At the ML-r2SCAN with HSE06 band edges level, a Cu vacancy defect in copper chromium zirconium sulfide (CuCrZrS4) (Cm, no. 8) (in the growth that favours it most) (remark: further charges may be stable) shows a formation energy for EF in the middle of the band gap of 0.3 eV.
According to ML-r2SCAN with HSE06 band edges, a substitutional In impurity at the S site in beryllium sulfide (BeS) (F-43m, no. 216) (in the growth that favours it most) (remark: further charges may be stable) has a formation energy for EF in the middle of the band gap of 4.1 eV.
According to ML-r2SCAN with HSE06 band edges, an O vacancy defect in SrHfGeO5 (P-3, no. 147) (in the growth that favours it most) (remark: further charges may be stable) has a formation energy for EF in the middle of the band gap of 1.2 eV.
According to an ML model of the study of a defect (r2SCAN, against HSE06's band edges), Dy on Na's site in Na6Mg3As4S12 (R3) (remark: further charges may be stable) has a defect formation energy at mid-gap under the most favorable growth conditions of 2.0 eV.
According to an ML model of the study of a defect (r2SCAN+rVV10, against HSE06's band edges, with one trapped carrier's self-interaction removed), a substitutional Mg impurity at the In site in In2GeI8 (C2/m, no. 12) (remark: further charges may be stable) has a defect formation energy at mid-gap under the most favorable growth conditions of 0.5 eV.
According to ML-r2SCAN with HSE06 band edges, a substitutional In impurity at the Mg site in ordered Mg0.75Hg0.25S (Pmn2_1, no. 31) (in the growth that favours it most) (remark: further charges may be stable) has a formation energy for EF in the middle of the band gap of -0.2 eV.
At the ML-r2SCAN+rVV10 with HSE06 band edges level, a substitutional As impurity at the S site in ordered W0.5Mo0.5S2 (P-3m1, no. 164) (in the growth that favours it most) (remark: further charges may be stable) shows a formation energy for EF in the middle of the band gap of 0.4 eV.
According to ML-r2SCAN with HSE06 band edges, Mg on Al's site in ScAlTeO6 (P-31c) (in the growth that favours it most) (remark: further charges may be stable) has a formation energy for EF in the middle of the band gap of 0.5 eV.
According to ML-r2SCAN with HSE06 band edges, interstitial Mg in Mg6TeSeS4 (I4/mmm, no. 139) (in the growth that favours it most) (remark: further charges may be stable) has a formation energy for EF in the middle of the band gap of 1.7 eV.
According to ML-r2SCAN+rVV10 with HSE06 band edges, O on As's site in Ca5Sn2As6 (Pbam) (in the growth that favours it most) (remark: further charges may be stable) has a formation energy for EF in the middle of the band gap of 1.5 eV.
According to an ML model of the study of a defect (r2SCAN, against HSE06's band edges), a H interstitial in MgAl2GeN4 (I-42m, no. 121) (remark: further charges may be stable) has a defect formation energy at mid-gap under the most favorable growth conditions of 1.6 eV.
At the ML-r2SCAN with HSE06 band edges level, Li on Zn's site in Zn2SnO4 (Cmmm) (in the growth that favours it most) (remark: further charges may be stable) shows a formation energy for EF in the middle of the band gap of 1.2 eV.
At the ML model of the study of a defect (r2SCAN, against HSE06's band edges) level, a Mg interstitial in BeGeAs2 (P2_1, no. 4) (remark: further charges may be stable) shows a defect formation energy at mid-gap under the most favorable growth conditions of 2.7 eV.
According to ML-r2SCAN+rVV10 with HSE06 band edges, a La-on-Cu antisite defect in barium lanthanum copper selenide (BaLaCuSe3) (Pnma, no. 62) (in the growth that favours it most) (remark: further charges may be stable) has a formation energy for EF in the middle of the band gap of 3.3 eV.
At the ML model of the study of a defect (r2SCAN+rVV10, against HSE06's band edges) level, a substitutional Si impurity at the Ga site in ordered GaSb0.75As0.25 (I-42m, no. 121) (remark: further charges may be stable) shows a defect formation energy at mid-gap under the most favorable growth conditions of 0.7 eV.
According to ML-r2SCAN+rVV10 with HSE06 band edges, Al on Mg's site in MgHg2CdTe4 (I-42m) (in the growth that favours it most) (remark: further charges may be stable) has a formation energy for EF in the middle of the band gap of -0.1 eV.
At the ML-r2SCAN+rVV10 with HSE06 band edges level, a Mg-on-Dy antisite defect in dysprosium magnesium sulfide (Dy2MgS4) (Pbam, no. 55) (in the growth that favours it most) (remark: further charges may be stable) shows a formation energy for EF in the middle of the band gap of 0.4 eV.
At the ML-r2SCAN with HSE06 band edges level, a substitutional Se impurity at the As site in rubidium barium arsenide (RbBaAs3) (C2/m, no. 12) (in the growth that favours it most) (remark: further charges may be stable) shows a formation energy for EF in the middle of the band gap of 1.2 eV.
At the ML model of the study of a defect (r2SCAN, against HSE06's band edges) level, an Ag interstitial in cadmium beryllium telluride (CdBeTe2) (I-42d, no. 122) (remark: further charges may be stable) shows a defect formation energy at mid-gap under the most favorable growth conditions of 1.8 eV.
According to an ML model of the study of a defect (r2SCAN, against HSE06's band edges), a substitutional P impurity at the S site in copper beryllium gallium sulfide (CuBe2GaS4) (I-42m, no. 121) (remark: further charges may be stable) has a defect formation energy at mid-gap under the most favorable growth conditions of 0.7 eV.
At the ML-r2SCAN with HSE06 band edges level, a Se vacancy defect in silver zinc indium selenide (AgZn3InSe5) (P1, no. 1) (in the growth that favours it most) (remark: further charges may be stable) shows a formation energy for EF in the middle of the band gap of 1.9 eV.
At the ML-r2SCAN with HSE06 band edges level, Y on Ba's site in BaCuSF (P4/nmm) (in the growth that favours it most) (remark: further charges may be stable) shows a formation energy for EF in the middle of the band gap of 1.8 eV.
At the ML model of the study of a defect (r2SCAN, against HSE06's band edges) level, B on Si's site in MgSiAsP (Cc) (remark: further charges may be stable) shows a defect formation energy at mid-gap under the most favorable growth conditions of 1.6 eV.
At the ML-r2SCAN with HSE06 band edges level, a substitutional Co impurity at the Si site in Y2Si2O7 (P2_1/m, no. 11) (in the growth that favours it most) (remark: further charges may be stable) shows a formation energy for EF in the middle of the band gap of 1.0 eV.
At the ML model of the study of a defect (r2SCAN, against HSE06's band edges, with one trapped carrier's self-interaction removed) level, Ge on Si's site in SiC (P63mc) (remark: further charges may be stable) shows a defect formation energy at mid-gap under the most favorable growth conditions of 0.8 eV.
At the ML model of the study of a defect (r2SCAN, against HSE06's band edges) level, interstitial Ge in CdZnSi2P4 (I-4) (remark: further charges may be stable) shows a defect formation energy at mid-gap under the most favorable growth conditions of 3.5 eV.
At the ML-r2SCAN with HSE06 band edges level, S vacancy in Na2Ag4S3 (C2/m) (in the growth that favours it most) (remark: further charges may be stable) shows a formation energy for EF in the middle of the band gap of 1.4 eV.
According to ML-r2SCAN with HSE06 band edges, a substitutional Cl impurity at the S site in ZrOS (P2_13, no. 198) (in the growth that favours it most) (remark: further charges may be stable) has a formation energy for EF in the middle of the band gap of -0.3 eV.
At the ML-r2SCAN+rVV10 with HSE06 band edges level, C on As's site in CdIn4As4S (R3m) (in the growth that favours it most) (remark: further charges may be stable) shows a formation energy for EF in the middle of the band gap of 2.3 eV.
At the ML-r2SCAN with HSE06 band edges level, a substitutional P impurity at the S site in rubidium yttrium copper sulfide (Rb2Y4Cu4S9) (P321, no. 150) (in the growth that favours it most) (remark: further charges may be stable) shows a formation energy for EF in the middle of the band gap of 1.2 eV.
According to ML-r2SCAN with HSE06 band edges, a substitutional F impurity at the O site in bismuth tungsten oxide (Bi2W2O9) (Pbcn, no. 60) (in the growth that favours it most) (remark: further charges may be stable) has a formation energy for EF in the middle of the band gap of -0.7 eV.
At the ML-r2SCAN with HSE06 band edges level, a S vacancy defect in praseodymium thulium sulfide (PrTm3S6) (P2_1/m, no. 11) (in the growth that favours it most) (remark: further charges may be stable) shows a formation energy for EF in the middle of the band gap of -0.7 eV.